According to ML-DFT-HSE06, triclinic CoMn4MgO8 (space group P-1) has a predicted band gap of 1.78 eV. According to ML-DFT-HSE06, triclinic Mo2V4TiHfO20 (space group P1) has a predicted band gap of 3.43 eV. According to ML-DFT-r2SCAN, non-crystalline FeBTe (atomic ratio Fe:B:Te = 74:17:9) (remark: a learned potential made the glass; the modulus is about 15% above a fully relaxed glass's) has a Young's modulus of 127 GPa. According to ML-DFT-r2SCAN, an Al3Ca/SiO2 stack (remark: a learned potential made the glass) has a unrelaxed work of separation of 1.60 J/m². At the ML-r²SCAN+rVV10 level, a (10-10)-oriented rhombohedral CoTa3Te12 surface (space group R3c) shows a surface energy of 0.26 J/m2. At the ML-r²SCAN with HSE06 band edges level, Au5Sn on GaAs(001) (remark: this method failed a lab check) shows an electron barrier of 0.79 eV. At the ML-HSE06 on a learned potential's paths level, Ag vacancy (Va_Ag) diffusion in orthorhombic VAgK2S4 (space group Fddd) (ion charge: 2, path: the easiest) shows a migration barrier of 0.85 eV. At the ML model of a dielectric-dependent hybrid + spin-orbit coupling level, the interface of KNbO3 with BaHf0.75Sn0.25O3 on a (001) BaSnO3 substrate (remark: this method failed a lab check) shows an electron barrier from the first layer into the second of 2.95 eV.